Cl5 Li2 Mn1 (Cm, #8); ML-r²SCAN+U+rVV10 shifted to the HSE06 gap; direct absorption at 589 nm: 0.0 per μm